Surrogate-model predictions

| formula | functional | remark | ideal work of separation [J/m²] |
|---|---|---|---|
| P43212 Cu2S(100) on Cmc21 ZrGeTe4(010) | ML-predicted r²SCAN+rVV10 | - | 0.68 |
| Ibam Ti₆Ge₅ (011)/P6₃/mmc La (0001) interface | ML-predicted r²SCAN+rVV10 | - | 2.5 |
| R3̄ ZnGeO₃ (0001)/F4̄3m ZnTe (111)A interface | ML-predicted r²SCAN+rVV10 | - | 0.68 |
| Pm3̄m BaNbO₃ (110)/C2/c ZrMo₂O₈ (001) interface | ML-predicted r²SCAN+rVV10 | this method failed a lab check: work of separation | 1.99 |
| Fddd TiGe2(111) on Pm-3m Ca3BiN(100) | ML-predicted r²SCAN+rVV10 | this method failed a lab check: work of separation | 1.54 |
| F4̄3m NiMnSb (110)/P6/mmm LaGa₂ (101̄2) interface | ML-predicted r²SCAN+rVV10 | - | 2.01 |
| P2₁/c MoO₂ (100)/Pm3̄m MgPd (110) interface | ML-predicted r²SCAN+rVV10 | - | 1.53 |
| Cmcm ScSi (010)/Fm3̄m MnSe (100) interface | ML-predicted r²SCAN+rVV10 | this method failed a lab check: work of separation | 1.87 |
| Pm3̄m Mg₃NF₃ (100)/P3̄m1 Ag₂BaS₂ (101̄1) interface | ML-predicted r²SCAN+rVV10 | - | 0.85 |
| Pm3̄n V₃Sn (100)/Fm3̄m VH₂ (110) interface | ML-predicted r²SCAN+rVV10 | - | 3.4 |
| I4/mcm Ta₂B (101)/Fm3̄m ZrC (100) interface | ML-predicted r²SCAN+rVV10 | - | 3.29 |
| F4̄3m ScAuSn (110)/P2₁3 FeSi (100) interface | ML-predicted r²SCAN+rVV10 | - | 2.84 |
| P4/mmm CoPt (001)/Im3̄m Nb (110) interface | ML-predicted r²SCAN+rVV10 | - | 5.48 |
| P4/nmm LaSF (001)/P3̄m1 Ce₂N₂Se (011̄1) interface | ML-predicted r²SCAN+rVV10 | - | 0.97 |
| Immm Nb₃B₄ (101)/Pm3̄m NiAl (110) interface | ML-predicted r²SCAN+rVV10 | - | 3.55 |
| R-3m Ba3Nb2O8(01-12) on P-4m2 AlInAs2(112) [zincblende (110)] | ML-predicted r²SCAN+rVV10 | - | 1.18 |
| Fm3̄m CaO (100)/F4̄3m ThNiSn (100) interface | ML-predicted r²SCAN+rVV10 | - | 0.79 |
| Fm3̄m HfN (100)/Im3̄m Mo (110) interface | ML-predicted r²SCAN+rVV10 | - | 3.7 |
| Pm3̄m Ni₃Si (110)/P6₃/mmc Pt₂Si₃ (0001) interface | ML-predicted r²SCAN+rVV10 | - | 4.47 |
| Ag(001) on MoN-ended MoN(11−20) (δ-MoN structure) | ML-predicted r²SCAN+rVV10 | this method has passed no lab check, and failed one on pairs that react | 2.24 |
| Cmcm ZrSi (010)/P6₃mc GaN (112̄0) interface | ML-predicted r²SCAN+rVV10 | this method failed a lab check: work of separation | 2.47 |
| I4/mmm MoSi₂ (001)/F4̄3m ZnTe (100) interface | ML-predicted r²SCAN+rVV10 | this method failed a lab check: work of separation | 1.15 |
| I4/mmm TiAl₃ (101)/Fm3̄m ThP (100) interface | ML-predicted r²SCAN+rVV10 | - | 1.78 |
| P3̄m1 SnSe₂ (0001)/R3c ZnSnO₃ (112̄0) interface | ML-predicted r²SCAN+rVV10 | - | 0.27 |